Machine-learning estimates for known or invented materials:

Compound & Space group & Theory & Reflectance (633 nm) [%] \\
\hline
YbIn$_2$Ge$_3$ & #194 & ML-r2SCAN & 58 \\
YAl$_2$Ge & #194 & ML-r2SCAN & 61 \\
ordered ZrAs$_{0.5}$P$_{0.5}$ & #160 & ML-r2SCAN & 51 \\
NaCe$_9$Y$_3$ & #38 & ML-r2SCAN & 66 \\
InGa$_3$Sn$_3$ & #148 & ML-r2SCAN & 85 \\
Y$_4$GaGeS$_2$ & #10 & ML-r2SCAN+rVV10 & 38 \\
TiWCuPt & #99 & ML-r2SCAN & 59 \\
Sc$_6$MgIr$_5$ & #71 & ML-r2SCAN & 59 \\
MgZrSc$_2$V$_3$Ru & #119 & ML-r2SCAN & 56 \\
BaCu$_2$Re$_3$N$_3$O$_6$ & #38 & ML-r2SCAN & 31 \\
ScHfO$_2$ & #194 & ML-r2SCAN & 48 \\
ScRh$_2$Al & #194 & ML-r2SCAN & 58 \\
Sc$_2$Pt$_{12}$Si$_7$ & #147 & ML-r2SCAN & 52 \\
Y$_6$SrAl$_2$ & #136 & ML-r2SCAN & 55 \\
Zr$_4$AgFe$_3$ & #194 & ML-r2SCAN & 55 \\
YPd$_4$Ge$_2$ & #136 & ML-r2SCAN & 62 \\